Estimates, from a fitted model

ML-estimated coefficient of thermal conductivity [W/(m K)]:
Sr$_{0.53}$Cd$_{0.47}$F$_{2}$: 2.06
Rh$_{2}$WO$_{6}$: 9.2
Cu0.55Ag0.4In0.85Y0.15Te2: 0.91
TmAg₂CoTe₄: 0.62
Ca2TiS4: 1.58
EuFe$_{2}$As$_{1.9}$P$_{0.1}$: 2.85
Ba$_{2}$YAsO$_{6}$: 3.83
CuSrSe$_{2}$: 3.67
La$_{3}$Au$_{5}$O$_{12}$: 3.79
Ge$_{3}$P$_{6}$Pt$_{2}$O$_{22}$: 4.73
ZnSnNAs: 4.89
K3AgSi2S6: 0.66
Sc$_{3}$Mg$_{2}$Tl$_{3}$Se$_{8}$: 1.05
Ag$_{3}$NbSe$_{4}$: 0.99
Y$_{2}$AgBi: 13.9
GaAs$_{0.09}$P$_{0.91}$: 31.6
Sr$_{5}$Cd$_{2}$Ge$_{4}$P$_{10}$: 2.05
Cs$_{3}$In$_{4}$P$_{5}$: 1.83
HClO$_{4}$: 2.03
AlS: 11.6
GeAgS$_{3}$: 0.96
SrZn2Bi2: 1.86
Li0.28Ag0.72GaSe2: 0.76
NbTe$_{3}$: 8.8